In place of calculations or measurements, all entries below give a machine-learned model's estimate of what the named method would yield. Some random noise has been added.

Modelling an overlayer of CuAu(101) on Ti-terminated TiB<sub>2</sub>(0001) with O impurities at 1.3e15 cm⁻² at the buried interface (remark: this method has passed no lab check, and failed one on pairs that react) with ML-estimated r²SCAN+rVV10, one finds that the relaxed work of separation (cost per unit area of detaching the film, with the impurity on the more favourable face) is 0.72 J m⁻².
Note that the ML-estimated r²SCAN work of separation (relaxed separated slabs minus the joined interface, per unit area, with the impurity on its preferred side) for Si-terminated CoSi(111) covered first with H at 1 monolayer coverage and then with Na(110) (remark: not checked against measurements) is 1.16 J m⁻².
In ML-estimated HSE, the binding energy (energy released on pairing) for neutral pair from neutral constituents associated with a Ga–Mn defect pair (Ga_In–Mnᵢ) in zincblende indium phosphide is 1.0 eV.
Estimated binding energy of the complex (neutral pair from neutral constituents, energy released on pairing) for Re on Al's site next to interstitial C in rhombohedral LaAlO3 (R-3c) (ML-estimated HSE): about 2.47 eV.
The ML-estimated HSE prediction for the neutral complex binding energy of one Si atom in place of a host Se atom in the first coordination shell of an adsorbed Ta atom in single-layer MoSe<sub>2</sub> is about 0.4 eV.
If you need the relaxed film-substrate work of separation for the W(110)/ZrC(001) stack with O at a coverage of 1.00 ML between the layers (remark: this method has passed no lab check, and failed one on pairs that react), ML-estimated r²SCAN+rVV10 gives 1.13 J m⁻².
For a boron interstitial defect adjacent to a vanadium-on-titanium substitution in rutile TiO<sub>2</sub>, the binding energy of the complex for neutral defects (energy released on pairing) expected from ML-estimated HSE is 0.4 eV.
With ML-estimated r²SCAN+rVV10, the relaxed work of separation for W(110) on CaF<sub>2</sub>(111) with 2.6e14 atoms/cm² of Cl trapped beneath the film (remark: this method failed a lab check: a work of adhesion's change between two substrates) is 0.4 J m⁻².
Applied to an overlayer of Pd(111) on Ta<sub>2</sub>O<sub>5</sub>(100) with 10.3 B atoms per square nanometre at the buried interface (remark: this method failed a lab check: a work of adhesion's change between two substrates), ML-estimated r²SCAN+rVV10 gives the relaxed separation work (lower of the values for leaving the impurity on the film or on the substrate) as 0.95 J m⁻².
Going by ML-estimated r²SCAN, the minimum segregation energy (interface minus semiconductor interior, at the most favourable site) for a single N atom replacing Si at the plane of contact between Mo (bcc) and SiGe(100) (remark: an idealized interface) should be -3.2 eV.
The table lists the ML-estimated HSE sequential binding energy (energy with which the preformed neutral cluster holds one further neutral interstitial) for the S3V cluster in diamond cubic Si (Fd-3m) after capturing one Co atom in an interstitial position as 1.8 eV.
For the binding energy E<sub>b</sub> (energy cost of separating the pair) for neutral pair from neutral constituents for an As atom occupying a Hf lattice site next to a Ti atom occupying a Zr lattice site in monoclinic ordered Hf<sub>0.5</sub>Zr<sub>0.5</sub>O<sub>2</sub> (Pc, #7, an ordered alloy), the ML-estimated HSE value is 0.6 eV.
The entry for Mg(0001) on MoB<sub>2</sub>(10-14) with Ti at a coverage of 0.46 ML where the two meet (remark: not checked against measurements) records the ML-estimated r²SCAN interfacial work of separation (both surfaces relaxed, impurity retained by the one that binds it more strongly) as 2.20 J m⁻².
Entry for an interstitial C atom held at the vacancy-centred SnV cluster in diamond-cubic Ge: ML-estimated HSE interstitial trapping energy (energy before capture minus energy after, neutral charge states throughout) = about 4.4 eV.
